Machine-learning estimates, not calculations

film of bcc Ta(110) on tetragonal WB(112) | ML-predicted r2SCAN+rVV10 | ideal work of separation: 5.49 J/m2
film of orthorhombic PtGe(001) on antifluorite Rh2P(100) | ML-predicted r2SCAN+rVV10 | ideal work of separation: 3.99 J/m2
film of rutile IrO2(100) on MoSi2-type OsAl2(101) | ML-predicted r2SCAN+rVV10 (remark: this method failed a lab check: work of separation) | ideal work of separation: 4.94 J/m2
Cmcm YGe3(010) on Pmc21 AlInN2(110) [wurtzite (10-10)] | ML-predicted r2SCAN+rVV10 (remark: this method failed a lab check: work of separation) | ideal work of separation: 2.14 J/m2
film of tetragonal BaTiO3(110) on cubic AlP(110) | ML-predicted r2SCAN+rVV10 | ideal work of separation: 1.83 J/m2
film of cubic Nb3Al2C(110) on AlB2-type YbSi2(11-20) | ML-predicted r2SCAN+rVV10 | ideal work of separation: 2.65 J/m2
film of orthorhombic Nb2C(100) on monoclinic BiVO4(11-1) | ML-predicted r2SCAN+rVV10 (remark: this method failed a lab check: work of separation) | ideal work of separation: 2.41 J/m2
film of WC-type MoP(10-11) on cubic CsAu(110) | ML-predicted r2SCAN+rVV10 (remark: this method failed a lab check: work of separation) | ideal work of separation: 1.22 J/m2
film of hexagonal NiSb(0001) on palmierite-type Ba3V2O8(0001) | ML-predicted r2SCAN+rVV10 (remark: this method failed a lab check: work of separation) | ideal work of separation: 0.99 J/m2
film of rhombohedral Ti5Al2C3(0001) on rhombohedral InF3(0001) | ML-predicted r2SCAN+rVV10 (remark: this method failed a lab check: work of separation) | ideal work of separation: 5.26 J/m2
film of hexagonal Re(10-11) on cubic LaPb3(110) | ML-predicted r2SCAN+rVV10 | ideal work of separation: 2.52 J/m2
film of cubic ScAs(100) on defect chalcopyrite ZnAl2Se4(100) | ML-predicted r2SCAN+rVV10 (remark: this method failed a lab check: work of separation) | ideal work of separation: 0.31 J/m2